Estimated by a model fitted to DFT

## Cmmm BiTi$_8$O$_7$(010)/I4$_1$md TaAs(001)
estimated r2SCAN+rVV10 results
work of separation: 2.88 J/m²